Surrogate-model predictions

formula & theory & remark & separation work [J/m2] \\
\hline
trigonal SiO2(10-10) deposited on RuAs2(010) & surrogate r2SCAN+rVV10 & - & 1.77 \\
C2/m NbTe2(20-1) on Fm-3m LiBr(100) & surrogate r2SCAN+rVV10 & this method failed a lab check: work of separation & 0.23 \\
Fm-3m Pd(100) on P-3m1 SrZn2P2(0001) & surrogate r2SCAN+rVV10 & this method failed a lab check: work of separation & 2.41 \\
Ta(110) deposited on RbO(011) & surrogate r2SCAN+rVV10 & this method failed a lab check: work of separation & 0.44 \\
rhombohedral InSe(0001) deposited on NaHoS2(10-11) & surrogate r2SCAN+rVV10 & - & 0.24 \\
HgIn(11-20) deposited on Cu(110) & surrogate r2SCAN+rVV10 & - & 2.11 \\
SrCaGe(100) deposited on AlF3(10-11) & surrogate r2SCAN+rVV10 & - & 0.98 \\
Cmcm ZrSi(111) on Fd-3m LiZn(100) & surrogate r2SCAN+rVV10 & - & 1.84 \\